* Se in Mo at 450 K: ML-DFT (r2SCAN) grain-boundary segregation free energy ΔG_seg -1.52 eV
* Ge in Ni at 500 K: ML-DFT (r2SCAN) grain-boundary segregation free energy ΔG_seg -0.38 eV
* N in Ir at 700 K: ML-DFT (r2SCAN) grain-boundary segregation free energy ΔG_seg -1.14 eV
* Bi in W at 900 K: ML-DFT (r2SCAN) grain-boundary segregation free energy ΔG_seg -2.30 eV
* rhodium containing dissolved nickel at 650 kelvin: ML-DFT (r2SCAN) grain-boundary segregation free energy ΔG_seg -0.21 eV
* palladium containing dissolved cadmium at 800 kelvin: ML-DFT (r2SCAN) grain-boundary segregation free energy ΔG_seg -0.14 eV
* platinum containing dissolved manganese at 550 kelvin: ML-DFT (r2SCAN) grain-boundary segregation free energy ΔG_seg 0.09 eV
* Ca in Ru at 650 K: ML-DFT (r2SCAN) grain-boundary segregation free energy ΔG_seg -1.15 eV
* gold containing dissolved indium at 600 kelvin: ML-DFT (r2SCAN) grain-boundary segregation free energy ΔG_seg -0.25 eV
* aluminum containing dissolved zirconium at 500 kelvin: ML-DFT (r2SCAN) grain-boundary segregation free energy ΔG_seg -0.45 eV
* tantalum containing dissolved mercury at 900 kelvin: ML-DFT (r2SCAN) grain-boundary segregation free energy ΔG_seg -0.48 eV
* copper containing dissolved phosphorus at 650 kelvin: ML-DFT (r2SCAN) grain-boundary segregation free energy ΔG_seg -0.85 eV
* tantalum containing dissolved mercury at 650 kelvin: ML-DFT (r2SCAN) grain-boundary segregation free energy ΔG_seg -0.49 eV
* aluminum containing dissolved nitrogen at 750 kelvin: ML-DFT (r2SCAN) grain-boundary segregation free energy ΔG_seg -0.33 eV
* titanium containing dissolved sulfur at 850 kelvin: ML-DFT (r2SCAN) grain-boundary segregation free energy ΔG_seg -0.47 eV
* silver containing dissolved zinc at 600 kelvin: ML-DFT (r2SCAN) grain-boundary segregation free energy ΔG_seg -0.14 eV
* nickel containing dissolved potassium at 800 kelvin: ML-DFT (r2SCAN) grain-boundary segregation free energy ΔG_seg -1.98 eV
* copper containing dissolved arsenic at 650 kelvin: ML-DFT (r2SCAN) grain-boundary segregation free energy ΔG_seg -0.60 eV
* palladium containing dissolved oxygen at 800 kelvin: ML-DFT (r2SCAN) grain-boundary segregation free energy ΔG_seg -0.51 eV
* aluminum containing dissolved calcium at 850 kelvin: ML-DFT (r2SCAN) grain-boundary segregation free energy ΔG_seg -1.06 eV
* cobalt containing dissolved chromium at 800 kelvin: ML-DFT (r2SCAN) grain-boundary segregation free energy ΔG_seg -0.20 eV
* copper containing dissolved gallium at 500 kelvin: ML-DFT (r2SCAN) grain-boundary segregation free energy ΔG_seg -0.23 eV
* cobalt containing dissolved carbon at 450 kelvin: ML-DFT (r2SCAN) grain-boundary segregation free energy ΔG_seg -0.69 eV
* tungsten containing dissolved vanadium at 800 kelvin: ML-DFT (r2SCAN) grain-boundary segregation free energy ΔG_seg -0.16 eV
* rhodium containing dissolved boron at 850 kelvin: ML-DFT (r2SCAN) grain-boundary segregation free energy ΔG_seg -1.13 eV
* F impurity in HCP Co at T = 850 K: ML-DFT (r2SCAN) grain-boundary segregation free energy ΔG_seg -1.10 eV
* platinum containing dissolved phosphorus at 600 kelvin: ML-DFT (r2SCAN) grain-boundary segregation free energy ΔG_seg -1.43 eV
* O in Co at 450 K: ML-DFT (r2SCAN) grain-boundary segregation free energy ΔG_seg -1.05 eV
* palladium containing dissolved yttrium at 550 kelvin: ML-DFT (r2SCAN) grain-boundary segregation free energy ΔG_seg -0.45 eV
* La in W at 500 K: ML-DFT (r2SCAN) grain-boundary segregation free energy ΔG_seg -2.69 eV
* S in Cu at 650 K: ML-DFT (r2SCAN) grain-boundary segregation free energy ΔG_seg -0.97 eV
* nickel containing dissolved calcium at 750 kelvin: ML-DFT (r2SCAN) grain-boundary segregation free energy ΔG_seg -1.60 eV